Neural-network predictions for materials that may not exist.

Calculations on trigonal KLiWCl₆ (space group No. 163) with ML-r2SCAN+U shifted to the HSE06 gap yield a RI (long-wavelength limit) of 1.82.
Calculations on Ba4BeC2N6 (space group Pnma) with ML-r2SCAN shifted to the HSE06 gap yield a RI (long-wavelength limit) of 2.07.